| Compound | Space group | Case | Theory | Remark | Result |
|---|---|---|---|---|---|
| a-Dy₀.₆Hf₀.₄O₁.₇/4H-SiC heterojunction | - | - | ML-r²SCAN with hybrid band edges | a learned potential made the glass; this method failed a lab check; 4f levels left out | electron barrier 0.3 eV |
| SrNbO2 | P4/mmm | (101) surface | ML-r²SCAN | - | work function 2.4 eV |
| Ba₄As₂O | I4/mmm | - | ML-r²SCAN+rVV10 | - | shear modulus 24 GPa |
| amorphous As₀.₄₁Se₀.₁₈S₀.₄₁ | - | - | ML-r²SCAN+D3 | a learned potential made the glass | formation energy 0.0 eV/atom |
| Zr₂TiN₂O₃ (110) surface | P4₂/mnm | from the bulk band edges | ML-r²SCAN | - | ionization energy 5.4 eV |
| Ba₉Sn₅Br₁₆ | R3̄m | - | ML-vdW-DF3-opt2 | - | estimated band gap 0.0 eV |
| NbFePd6 | P4/mmm | (001) surface | ML-r²SCAN | - | adsorption energy of O by r2SCAN -0.5 eV |
| Cu₂In | Fd3̄m | - | ML-r²SCAN | - | estimated band gap 0.0 eV |
| Pbcm PbO(100) on Pnma SnSe(100) | - | - | ML-r²SCAN+rVV10 with HSE06 band edges | - | valence offset (film less substrate) -1.0 eV |
| Y2Cu5Bi | P-6m2 | - | ML-r²SCAN+rVV10 | - | formation energy -0.3 eV/atom |
| C₈H₆Br₂O₄ (011) surface | P2₁/c | from the bulk band edges | ML-HSE | - | ionization energy 6.5 eV |
| Ti₁₃H₂N₈ | P4/mmm | - | ML-r²SCAN | - | formation energy -1.5 eV/atom |
| film of V₃La on a-HfO₂ | - | - | ML-r²SCAN | a learned potential made the glass; this method failed a lab check | effective work function 3.3 eV |
| rhombohedral SrCN₂ (011̄2)/cubic BaO (100) heterojunction | - | - | ML-r²SCAN+rVV10 with HSE06 band edges | - | valence offset (film less substrate) -0.4 eV |
| Mo | Im3̄m | isolated Ru impurity | ML-r²SCAN | - | heat of solution from its element 0.6 eV |
| CsBaPtBi | Cm | - | ML-HSE | - | estimated band gap 0.7 eV |
| amorphous Al53Si47 oxynitride with 32% N | - | - | an ML model of a learned potential | - | density 2.8 g/cm³ |
| Y₄ScAg₃ | Pmmm | - | ML-GGA-PBEsol | - | estimated band gap 0.0 eV |
| W₄Ga₂C (211) surface | Fd3̄m | - | ML-r²SCAN | - | surface energy 2.2 J/m2 |
| Mn₄Al₂Zn₂₁B₄Rh₈ | Imm2 | - | ML-r²SCAN | - | estimated band gap 0.0 eV |
| Cs₅Rb₅Sn₁₀Sb₄P₆ (11̄1) surface | P1 | - | ML-r²SCAN | - | surface energy 0.2 J/m2 |
| AlReO4 | I-4m2 | neutral O vacancy, O-rich | ML-r²SCAN | - | formation energy 4.4 eV |
| La₄Sr₃O₁₀ (111) surface | Cmce | - | ML-RPBE | - | adsorption energy of Cl by RPBE -0.9 eV |
| Mo(110) on ZnTiO3(0001) (ilmenite structure) | - | - | ML-r²SCAN+rVV10 with HSE06 band edges | - | electron barrier 1.1 eV |